These calculated values have been blurred a little, so none is exact

compound; space group; system; functional; remark; result
C; Fd-3m; Bi migration by the vacancy mechanism, diamond-cubic, on C's site, paired with a vacancy of C, charge -1; approximate r2SCAN meta-GGA; r2SCAN's barrier changed by -0.99 eV from the smaller supercell to the larger, so it may not be converged in the cell's size; migration barrier (in all three dimensions) 10.29 eV
fcc copper; -; diffusion of the Mg(Cu)-V(Cu) complex; approximate r2SCAN meta-GGA; -; migration barrier (in all three dimensions) 0.7 eV
Si2N2O; Cmc21; F migration by the interstitial mechanism, orthorhombic, charge -1; approximate r2SCAN meta-GGA; -; migration barrier (along [0 0 1]) 0.83 eV
zinc-blende boron nitride; -; diffusion of the Mg(B)-V(B) complex, charge state -4; approximate HSE06 hybrid DFT; The guest and the vacancy have formal charges of one sign, so they may repel, and be kept together only by the definition; migration barrier (in all three dimensions) 3.02 eV
bulk 2H-molybdenum disulfide; -; Ti diffusing interstitially, charge state +2, unpaired electrons: 2; approximate r2SCAN meta-GGA; r2SCAN's barrier changed by -0.16 eV from the smaller supercell to the larger, so it may not be converged in the cell's size; migration barrier (within the (0 0 1) plane) 0.96 eV
tetragonal tin monoxide; -; Ge diffusing interstitially, charge state +2; approximate r2SCAN meta-GGA; -; migration barrier (within the (0 0 1) plane) 0.48 eV
GaP; F-43m; Ti migration by the interstitial mechanism, zinc-blende, charge +1, unpaired electrons: 3; approximate r2SCAN meta-GGA; -; migration barrier (in all three dimensions) 1.57 eV
wurtzite beryllium oxide; -; H diffusing interstitially, charge state -1; approximate HSE06 hybrid DFT; -; migration barrier (within the (0 0 1) plane) 1.25 eV
hexagonal lanthanum oxide; -; C diffusing interstitially, charge state -2; approximate HSE06 hybrid DFT; -; migration barrier (within the (0 0 1) plane) 2 eV
rutile titanium dioxide; -; As diffusing interstitially, charge state +5; approximate r2SCAN meta-GGA; The test that the top is a first-order saddle didn't settle; migration barrier (along [0 0 1]) 0.51 eV
3C-silicon carbide; -; diffusion of the N(Si)-V(Si) complex, charge state -1, unpaired electrons: 2; approximate r2SCAN meta-GGA; -; migration barrier (in all three dimensions) 6.31 eV
θ-alumina; -; diffusion of the Sn(Al)-V(Al) complex, charge state -2; approximate r2SCAN meta-GGA; The r2SCAN search in the smaller supercell gave a path whose top lies 0.3 eV above this path's highest saddle in that same cell; migration barrier (along [0 1 0]) 2.96 eV
orthorhombic yttrium fluoride; -; Pt diffusing interstitially, charge state 0; approximate r2SCAN meta-GGA; -; migration barrier (along [0 1 0]) 1.59 eV
garnet YAG; -; Ti diffusing interstitially, charge state +4; approximate HSE06 hybrid DFT; In r2SCAN a form with the displaced host atom further from the guest, or the host further rearranged, lies up to 0.2 eV below the lowest compact form; migration barrier (in all three dimensions) 2.06 eV
CdTe; F-43m; Cu migration by the vacancy mechanism, zinc-blende, on Cd's site, paired with a vacancy of Cd, charge -2, unpaired electrons: 1; approximate HSE06 hybrid DFT; -; migration barrier (in all three dimensions) 1.32 eV
zircon-type hafnium silicate; -; Cu diffusing interstitially, charge state +1; approximate HSE06 hybrid DFT; -; migration barrier (along [0 0 1]) 0.14 eV
β-silicon nitride; -; Mg diffusing interstitially, charge state +2; approximate r2SCAN meta-GGA; -; migration barrier (along [0 0 1]) 0.04 eV
α-quartz silica; -; Cu diffusing interstitially, charge state +1; approximate r2SCAN meta-GGA; -; migration barrier (along [0 0 1]) 0.34 eV
rutile tin dioxide; -; Mg diffusing interstitially, charge state +2; approximate r2SCAN meta-GGA; -; migration barrier (along [0 0 1]) 0.31 eV
zinc-blende aluminum arsenide; -; diffusion of the Ca(Al)-V(Al) complex, charge state -4; approximate HSE06 hybrid DFT; "The guest and the vacancy have formal charges of one sign, so they may repel, and be kept together only by the definition; In r2SCAN a form with the empty site further from the guest, or the host further rearranged, lies up to 0.1 eV below the lowest compact form; The r2SCAN search in 216 sites also met a path whose top is at only about 1.5 eV"; migration barrier (in all three dimensions) 1.89 eV
diamond-cubic germanium; -; F diffusing interstitially, charge state -1; approximate r2SCAN meta-GGA; -; migration barrier (in all three dimensions) 0.72 eV
monoclinic zirconia; -; Na diffusing interstitially, charge state +1; approximate r2SCAN meta-GGA; -; migration barrier (within the (-1 0 2) plane) 1.7 eV
CaF2; Fm-3m; Pd migration by the interstitial mechanism, fluorite-type, charge 0; approximate r2SCAN meta-GGA; -; migration barrier (in all three dimensions) 0.8 eV
rutile germanium dioxide; -; Ti diffusing interstitially, charge state +2; approximate HSE06 hybrid DFT; At the highest saddle the closed shell isn't the lowest electronic state; migration barrier (along [0 0 1]) 2.63 eV